Estimated by a model fitted to DFT

[ML-predicted HSE06] baddeleyite-type hafnia, Ba–O defect pair (Ba_Hf–O_i) (remark: shallow levels aren't counted): transition level above valence band (0/-2) = 1.88 eV
[surrogate HSE06] alpha-Al2O3 (space group R-3c), Sn on Al's site next to interstitial Cl (remark: shallow levels aren't counted): transition level above valence band (+1/0) = 3.82 eV
[surrogate HSE06] 4H-silicon carbide, S–Cu defect pair (S_C–Cu_i) (remark: shallow levels aren't counted): transition level above valence band (+3/+1) = 1.48 eV